Properties predicted by machine learning for materials that may not exist (not calculations).

When V2AlB8 [C2/m] is calculated with ML-r2SCAN meta-GGA, the net magnetic moment μ is 0.000 μB per atom. When Pr4Sm2O9 [C2/m] is calculated with ML-r2SCAN meta-GGA (remark: 4f moments left out), the net magnetic moment μ is 0.000 μB per atom. When LiCo2Al [I4/mmm] is calculated with ML-r2SCAN meta-GGA, the net magnetic moment μ is 0.629 μB per atom. When Cu3Sb4S8 [C2/m] is calculated with ML-r²SCAN+rVV10, the net magnetic moment μ is 0.000 μB per atom.